Machine-learning estimates for real and hypothetical materials (not first-principles results):

Formula	Symmetry	Method	me* [mₑ]
BaMg2MnH8	P-3m1	ML-DFT (r2SCAN)	3.1